Estimates from a network trained on simulations for known or invented materials (not calculations):

ML-r2SCAN+rVV10 gives amorphous Sb19As66Se15 (remark: a learned potential made the glass) a mass density ρ$_m$ of 5.1 g/cm³.

ML-r2SCAN+rVV10 predicts that Zr2OS3 [C2/m] (remark: without LO-TO splitting) has a highest-frequency Γ mode without LO–TO splitting of 534 1/cm.

ML-HSE06 predicts that the point defect $\mathrm{S_{F}}$ in BaF$_7$Ta [Pa$\bar{3}$] (remark: further charges may be stable) has a (+1/0) charge transition level above the VBM of 3.9 eV.

ML-r2SCAN with HSE06 band edges predicts that F on O's site in Zr3GeO8 [I-42m] (in the growth that favours it most) (remark: further charges may be stable) has an E$_{form}$ (E$_F$ at midgap) of 0.1 eV.